A fitted model's guesses for real and hypothetical materials.

| Compound | Symmetry | Method | Shear modulus [GPa] |
|---|---|---|---|
| monoclinic Er2H3HoO6 | #10 | ML-DFT (r2SCAN) | 56 |
| hexagonal GeSc6Sn2 | #189 | ML-DFT (r2SCAN) | 46.3 |
| monoclinic O8S2Th | #12 | ML-r²SCAN+rVV10 | 17.1 |
| Cs2NaYAs2 | P-4m2 | ML-r²SCAN+rVV10 | 11.8 |
| monoclinic H8In3NO7PZn | #4 | ML-r²SCAN+rVV10 | 26.9 |
| hexagonal IrSn3 | #187 | ML-DFT (r2SCAN) | 39.7 |
| triclinic S5SeSn2 | #1 | ML-r²SCAN+rVV10 | 7.7 |
| monoclinic Hf6N3NbTi2Zr3 | #7 | ML-DFT (r2SCAN) | 81 |
| Eu2Si2W2O13 | C2/c | ML-r²SCAN+U | 52 |
| tetragonal CuGa5Ti4 | #83 | ML-DFT (PBEsol) | 76 |
| orthorhombic CdMg3Sb4 | #38 | ML-r²SCAN+rVV10 | 15.6 |
| rhombohedral H2TeTh | #160 | ML-r²SCAN+rVV10 | 45.9 |
| SrNbZn2 | Fm-3m | ML-DFT (r2SCAN) | 29.5 |
| trigonal C5Si2Ta2 | #164 | ML-DFT (r2SCAN) | 161 |
| rhombohedral Mg4SSe2Te | #160 | ML-DFT (r2SCAN) | 17.4 |
| orthorhombic BaCu2O12Ta2Ti2 | #16 | ML-r²SCAN+U | 94 |